Formula	Space group	Case	Functional	Heat of solution with respect to the pure elemental solute [eV]
Cu	-	Ir in dilute solid solution	ML-r2SCAN	0.34
hexagonal Ru	P6$_3$/mmc	Cu in dilute solid solution	ML-r2SCAN	0.90
Rh	-	Ge in dilute solid solution	ML-r2SCAN	-0.80
cubic Mn	Im$\bar{3}$m	Cu in dilute solid solution	ML-r2SCAN	0.10
In	I4/mmm	dilute Mo solute	ML-r2SCAN	2.15
rhombohedral Se	R$\bar{3}$m	Mn in dilute solid solution	ML-r2SCAN+rVV10	-1.52
tetragonal Sn	I4/mmm	Pt in dilute solid solution	ML-r2SCAN	-0.43
Re	P63/mmc	dilute Mn solute	ML-r2SCAN	0.22